Machine-learning estimates for known or invented materials (not first-principles results)

Calculations on the (010) TiHfZn₂N₄ surface [Cc, #9] (from the bulk band edges) with ML-HSE06 hybrid DFT yield an ionisation energy of 5.0 eV.
Calculations on the (10-14) surface of Sm6RuO12 [R-3] (from the bulk band edges) with ML-HSE06 hybrid DFT (remark: 4f levels left out) yield an ionisation energy of 6.2 eV.
With ML-HSE06 hybrid DFT, we obtain for the (101) Ga₂MgSiN₄ surface [I4̄2m, #121] (from the bulk band edges) an ionisation energy of 6.1 eV.
With ML-r²SCAN+rVV10, we obtain for the (111) AlGaIn₂P₄ surface [Pc, #7] (from the bulk band edges) an ionisation energy of 5.5 eV.
Calculations on the (113) CaBa₂O₃ surface [Fddd, #70] (from the bulk band edges) with ML-r2SCAN meta-GGA yield an ionisation energy of 3.3 eV.
Calculations on the (001) surface of Na2GeS3 [P-1] (from the bulk band edges) with ML-r2SCAN meta-GGA yield an ionisation energy of 5.6 eV.
Calculations on the (201̄) Ga₂SrAs₂ surface [P2₁/c, #14] (from the bulk band edges) with ML-HSE06 hybrid DFT yield an ionisation energy of 4.1 eV.
With ML-HSE06 hybrid DFT, we obtain for the (010) surface of Ra2PO2N2H [P212121] (from the bulk band edges) an ionisation energy of 3.9 eV.
Calculations on the (112) surface of RbAuF4 [I4/mcm] (from the bulk band edges) with ML-r2SCAN meta-GGA yield an ionisation energy of 8.2 eV.
With ML-r2SCAN meta-GGA, we obtain for the (110) surface of SrLaTi2O5N [Pc] (from the bulk band edges) an ionisation energy of 5.0 eV.
With ML-r2SCAN meta-GGA, we obtain for the (114) NpTl₂O₄ surface [I4/mmm, #139] (from the bulk band edges) an ionisation energy of 4.7 eV.
Calculations on the (100) CdCaF₄ surface [I4₁/amd, #141] (from the bulk band edges) with ML-HSE06 hybrid DFT yield an ionisation energy of 10.1 eV.